1. CrTi2S4 (space group No. 12): ML-r²SCAN estimated energy gap 0.00 eV